Estimates from a network trained on simulations for real and hypothetical materials (not simulated directly).

Within ML-r2SCAN, Ti2PdCu3 [C2/c] is found to have a plasma frequency of 2.6 eV.